Machine-learning estimates, not calculations

Crystal & Functional & Remark & Result \\
\hline
ZnTe (110)/Ca4Bi2O (001) interface & estimated r2SCAN+rVV10 & - & ideal work of separation (W_sep) 0.3 J m-2 \\
Er (0001)/LaCu2 (10-11) interface & estimated r2SCAN+rVV10 & - & ideal work of separation (W_sep) 2.3 J m-2 \\
Ba2ZnBi2 (011)/c-BN (110) interface & estimated r2SCAN+rVV10 & - & ideal work of separation (W_sep) 0.8 J m-2 \\
LaGa2 (0001)/HfRu (100) interface & estimated r2SCAN+rVV10 & - & ideal work of separation (W_sep) 3.9 J m-2 \\
Cmcm ZrGe2(010) on C2/m Ni3Sn4(20-1) & estimated r2SCAN+rVV10 & - & ideal work of separation (W_sep) 2.5 J m-2 \\
ilmenite-structured MgTiO3 (10−14)/Li (110) interface & estimated r2SCAN+rVV10 & this method failed a lab check: a work of adhesion's change between two substrates & separation work 1.3 J m-2 \\
monoclinic MoO2 (10-1)/cubic ZnS (110) interface & estimated r2SCAN+rVV10 & this method failed a lab check: work of separation & ideal work of separation (W_sep) 0.3 J m-2 \\
P6/mmm MgB2(10-11) on Cmcm Hf3AlN(021) & estimated r2SCAN+rVV10 & - & ideal work of separation (W_sep) 3.7 J m-2 \\